Estimates, from a fitted model

Columns: ML-estimated volume per atom [Å³]; ML-estimated H_V [GPa]; ML-estimated thermal conductivity k [W/(m K)]
La2TmO4Br 18.13 3.79 2.85
Ba7Si11.98B0.02Ir12 20.7 7.6 13.6
LiLaS2O8 12.33 3.52 2.66
Ag2Se0.25S0.75O3 14.42 1.74 0.65
GdHPb3O6 (Pnma) 15.27 3.14 1.08
InP0.25Sb0.75 31.7 3.03 4.69
CdPtCl4 24.7 1.21 1.13
Ba6Li2Mn2Sb2O17 13.65 7.0 1.89